Machine-learning estimates, not calculations

Task: estimate the surrogate r²SCAN+rVV10 result for Imma BaAg2(011) on R-3m LaCuO2(01-12) (remark: this method failed a lab check: work of separation).
Answer: work of separation W_sep 0.81 J m-2

Q: What does surrogate r²SCAN+rVV10 give for CuAl(001) covered by RuAl(100)?
A: The work of separation W_sep is 4.68 J m-2.

Task: estimate the surrogate r²SCAN+rVV10 result for Ibam V6Si5(110) on I4/mmm MoSi2(001).
Answer: work of separation W_sep 3.43 J m-2

Task: estimate the surrogate r²SCAN+rVV10 result for Pb(001) on BaO-ended BaZrO3(001) (cubic perovskite structure) (remark: this method failed a lab check: a work of adhesion's change between two substrates).
Answer: work of separation W_sep 0.49 J m-2

Q: What does surrogate r²SCAN+rVV10 give for InTaO4(110) covered by YPt2(110) (remark: this method failed a lab check: work of separation)?
A: The work of separation W_sep is 2.75 J m-2.

Task: estimate the surrogate r²SCAN+rVV10 result for Ag2BaSnS4(010) covered by MnTe(0001).
Answer: work of separation W_sep 1.02 J m-2

Q: What does surrogate r²SCAN+rVV10 give for P-6m2 NbN(10-10) on Fm-3m TbAs(100)?
A: The work of separation W_sep is 1.35 J m-2.

Task: estimate the surrogate r²SCAN+rVV10 result for Ir(100) covered by YPt3(110).
Answer: work of separation W_sep 4.51 J m-2

Task: estimate the surrogate r²SCAN+rVV10 result for Immm Ti3B4(001) on P4/mmm TaRu(111).
Answer: work of separation W_sep 4.16 J m-2

Q: What does surrogate r²SCAN+rVV10 give for Al(100) covered by PtGe(011)?
A: The work of separation W_sep is 2.14 J m-2.

Task: estimate the surrogate r²SCAN+rVV10 result for RuGe(100) covered by NiAl(111) (remark: this method failed a lab check: work of separation).
Answer: work of separation W_sep 3.65 J m-2

Q: What does surrogate r²SCAN+rVV10 give for the TiN(001)–NiSi(111) interface (remark: this method has passed no lab check, and failed one on pairs that react)?
A: The work of separation W_sep is 1.99 J m-2.

Q: What does surrogate r²SCAN+rVV10 give for cubic BN(110) covered by Cu2GeS3(010)?
A: The work of separation W_sep is 0.81 J m-2.

Q: What does surrogate r²SCAN+rVV10 give for LuNbO4(22-1) covered by Pm(0001) (remark: this method failed a lab check: work of separation)?
A: The work of separation W_sep is 1.9 J m-2.

Q: What does surrogate r²SCAN+rVV10 give for P4/nmm InBi(001) on Fm-3m BaTe(100) (remark: this method failed a lab check: work of separation)?
A: The work of separation W_sep is 0.39 J m-2.

Task: estimate the surrogate r²SCAN+rVV10 result for Zr5Si3(10-10) covered by Nb3Sn(100).
Answer: work of separation W_sep 3.68 J m-2

Q: What does surrogate r²SCAN+rVV10 give for Ir2Si(010) covered by TiTc(110)?
A: The work of separation W_sep is 5.9 J m-2.

Task: estimate the surrogate r²SCAN+rVV10 result for TiCoSb(100) covered by SnF3(100).
Answer: work of separation W_sep 0.98 J m-2

Task: estimate the surrogate r²SCAN+rVV10 result for MgPd(100) covered by Ti3B4(001).
Answer: work of separation W_sep 4.57 J m-2

Q: What does surrogate r²SCAN+rVV10 give for the Ti(0001)–AlN(11−20) interface (remark: this method failed its lab check)?
A: The work of separation W_sep is 2.95 J m-2.

Task: estimate the surrogate r²SCAN+rVV10 result for ThNiSn(110) covered by CaAg(001) (remark: this method failed a lab check: work of separation).
Answer: work of separation W_sep 1.65 J m-2

Q: What does surrogate r²SCAN+rVV10 give for CoSn(0001) covered by ZrS(001)?
A: The work of separation W_sep is 1.92 J m-2.

Q: What does surrogate r²SCAN+rVV10 give for Rb2Se(110) covered by WS2(0001)?
A: The work of separation W_sep is 0.3 J m-2.

Task: estimate the surrogate r²SCAN+rVV10 result for CrB(010) covered by fcc Co(100).
Answer: work of separation W_sep 5.07 J m-2

Q: What does surrogate r²SCAN+rVV10 give for Cu2MgSiS4(010) covered by Pt(111) (remark: this method failed a lab check: work of separation)?
A: The work of separation W_sep is 1.36 J m-2.

Task: estimate the surrogate r²SCAN+rVV10 result for Cu3Sn(021) covered by Ni2In3(10-10).
Answer: work of separation W_sep 2.64 J m-2

Q: What does surrogate r²SCAN+rVV10 give for trigonal GeO2(10-10) covered by LiPd(10-11) (remark: this method failed a lab check: work of separation)?
A: The work of separation W_sep is 3.39 J m-2.

Q: What does surrogate r²SCAN+rVV10 give for Ti2O(0001) covered by Ga(001)?
A: The work of separation W_sep is 3.42 J m-2.

Q: What does surrogate r²SCAN+rVV10 give for NbB2(0001) covered by LuMg(100)?
A: The work of separation W_sep is 4.69 J m-2.

Q: What does surrogate r²SCAN+rVV10 give for Ni3Se2(10-11) covered by TaMoN(001)?
A: The work of separation W_sep is 1.48 J m-2.

Q: What does surrogate r²SCAN+rVV10 give for TbVO4(100) covered by Pt2Ge3(100) (remark: this method failed a lab check: work of separation)?
A: The work of separation W_sep is 1.12 J m-2.

Q: What does surrogate r²SCAN+rVV10 give for BeTe(111)A covered by VH2(111) (remark: this method failed a lab check: work of separation)?
A: The work of separation W_sep is 0.85 J m-2.